These calculated values have been blurred a little, so none is exact.

Approximate HSE06 hybrid DFT puts the binding energy E_b (neutral defects, positive if bound) for O incorporated on the As sublattice next to antisite Ga on the As sublattice in zinc-blende GaAs at 1.8 eV.
Method: approximate HSE06 hybrid DFT; property: binding energy E_b (neutral defects, positive if bound); structure: Zr incorporated on the Hf sublattice next to Al incorporated on the Hf sublattice in monoclinic HfO2 (P21/c, #14); value: about -0.10 eV.
For Sn incorporated on the In sublattice next to S incorporated on the As sublattice in CuAu-type In0.5Ga0.5As (ordered alloy), the binding energy E_b (neutral defects, positive if bound) at the approximate HSE06 hybrid DFT level of theory is -1.17 eV.
In the approximate HSE06 hybrid DFT description of P incorporated on the Ge sublattice next to Ga incorporated on the Si sublattice in zinc-blende Si0.5Ge0.5 (F-43m, #216, ordered alloy), the binding energy E_b (neutral defects, positive if bound) is about 1.46 eV.
